# Output of a DFT surrogate (not simulated directly)

Calculations on a FeAs2(001) (Pnnm)/AgAlS2(101) (I-42d) junction with ML-r2SCAN+rVV10 with HSE06 band edges yield a valence-band offset (FeAs2 minus AgAlS2) of 1.03 eV.
Calculations on largely disordered HfNi in contact with a-Al2O3, interfacial oxygen 7 nm⁻² with ML-DFT (r2SCAN) (remark: a learned potential made the glass) yield an unrelaxed W_sep of 3.50 J/m2.
Calculations on HgPd9 [Cmmm, orthorhombic] with ML-DFT (r2SCAN) yield an elastic shear modulus of 44.8 GPa.
With ML-DFT (r2SCAN), we obtain for Rh solute in Mo at 550 K a free energy of grain boundary segregation of -1.26 eV.
Calculations on HoTl(110) (Pm-3m) on RuAs2(101) (Pnnm) with ML-r2SCAN+rVV10 (remark: this method failed a lab check) yield a work of separation per unit area of 2.66 J/m2.
Calculations on YLi2SbS4 [Imma, orthorhombic] with ML-DFT (r2SCAN) yield an ε∞ of 7.44.
Calculations on a film of Ta2Se on Si(110), with interfacial In with ML-DFT (r2SCAN) yield a specific interface energy γi of 0.59 J/m2.
With ML-r2SCAN with hybrid band edges, we obtain for amorphous Hf0.8Sr0.2O1.31N0.33 on GaN (remark: a learned potential made the glass; this method failed a lab check) a conduction-band offset (Hf0.8Sr0.2O1.31N0.33 minus GaN) of 1.62 eV.
With ML-HSE06 with spin-orbit coupling where it matters, over all directions, we obtain for CuSrO2 [C2/c, monoclinic] an electron effective mass of 3.7 mₑ.
With ML-hybrid DFT (HSE06), we obtain for a La monovacancy in Al3LaSb4 [P-43m, cubic] (remark: further charges may be stable) a donor level (1+/0) above Ev of 0.29 eV.
With ML-DFT (r2SCAN), we obtain for a (10-14)-oriented surface of TaLiSe2 [P63/mmc, hexagonal] (from the bulk band edges) a valence band maximum below the vacuum level of 4.20 eV.
With ML-DFT (r2SCAN), we obtain for crystalline Sc3Zr in contact with a-ZrO2 (remark: a learned potential made the glass; this method failed a lab check) an EWF of 3.48 eV.